ML estimates for possibly hypothetical materials (not calculations)

Q: What does ML-r2SCAN+rVV10 with HSE06 band edges give for the Sr₃SnO(110) [Pm3̄m]/AgGaTe₂(110) [I4̄2d] interface (remark: this method failed a lab check)?
A: The n-type Schottky barrier height is 0.3 eV.

Q: What does ML-r2SCAN+rVV10 with HSE06 band edges give for the SrPd₅(101̄0) [P6/mmm]/CdS(101̄0) [P6₃mc] interface (remark: this method failed a lab check)?
A: The n-type Schottky barrier height is 0.3 eV.

Q: What does ML-r2SCAN+rVV10 with HSE06 band edges give for Fm-3m Pb(111) on R-3c GaBO3(10-14) (remark: this method failed a lab check)?
A: The n-type Schottky barrier height is 1.4 eV.

Q: What does ML-r2SCAN+rVV10 with HSE06 band edges give for Cmmm Nb5B6(010) on R3m MoS2(0001) (remark: this method failed a lab check)?
A: The n-type Schottky barrier height is 0.6 eV.

Task: estimate the ML-r2SCAN+rVV10 with HSE06 band edges result for the YSi₂(101) [I4₁/amd]/CdZnTe₂(100) [P4̄m2] [zincblende (110)] interface (remark: this method failed a lab check).
Answer: n-type Schottky barrier height 0.7 eV

Q: What does ML-r2SCAN+rVV10 with HSE06 band edges give for the RuAl(110) [Pm3̄m]/ScBO₃(101̄1) [R3̄c] interface (remark: this method failed a lab check)?
A: The n-type Schottky barrier height is 2.3 eV.

Q: What does ML-r2SCAN+rVV10 with HSE06 band edges give for the La(0001) [P6₃/mmc]/LaN(100) [Fm3̄m] interface (remark: this method failed a lab check)?
A: The n-type Schottky barrier height is -0.5 eV.

Task: estimate the ML-r2SCAN+rVV10 with HSE06 band edges result for the ScGe(001) [Cmcm]/ZnPdF₆(011̄2) [R3̄] interface (remark: this method failed a lab check).
Answer: n-type Schottky barrier height 0.6 eV

Q: What does ML-r2SCAN+rVV10 with HSE06 band edges give for the In(101) [I4/mmm]/AlAs(110) [F4̄3m] interface (remark: this method failed a lab check)?
A: The n-type Schottky barrier height is 1.0 eV.

Task: estimate the ML-r2SCAN+rVV10 with HSE06 band edges result for the LuRh₂(100) [Fd3̄m]/Ba₃GeO(010) [Pnma] interface (remark: this method failed a lab check).
Answer: n-type Schottky barrier height 0.6 eV

Task: estimate the ML-r2SCAN+rVV10 with HSE06 band edges result for the TaO₂(101) [P4₂/mnm]/CuGaSe₂(101) [I4̄2d] interface (remark: this method failed a lab check).
Answer: n-type Schottky barrier height 0.3 eV

Q: What does ML-r2SCAN+rVV10 with HSE06 band edges give for the TiC(100) [Fm3̄m]/Ca₂AsI(101̄4) [R3̄m] interface (remark: this method failed a lab check)?
A: The n-type Schottky barrier height is 1.5 eV.